{"compound": "FeGa2HoO6", "space_group": "P1, triclinic", "method": "ML-r2SCAN+U", "remark": "without LO-TO splitting", "highest optical phonon frequency at Γ [cm^-1]": 689}